# Approximate values from a learned model for known or invented materials

* tetragonal Ba$_{3}$Al$_{12}$S$_{2}$O$_{21}$ in P-4, no. 81: ML-r2SCAN+rVV10 and r2SCAN maximum longitudinal piezoelectric voltage coefficient 68 mV m/N
* cubic SrO(100)/rhombohedral Ga$_{2}$O$_{3}$(0001) interface: ML-r2SCAN+rVV10 interfacial dipole -1.91 eV
* orthorhombic Mg$_{3}$Ag$_{2}$Ge in Immm, no. 71: ML-DFT-r2SCAN v$_{F}$,rms 9.9 ×10⁵ m/s
* Mg2Pd3Ag5 in Cmc21: ML-DFT-r2SCAN interband contribution to ε$_{2}$ at 1.5 eV 14.7